Estimates from a network trained on simulations for materials that may not exist.

| Formula | Space group | Theory | ω_p,max [eV] |
|---|---|---|---|
| LiLaGe2 | Pnma | ML-r2SCAN | 2.72 |
| SrMg2Zn2 | P4/nmm | ML-r2SCAN | 5.98 |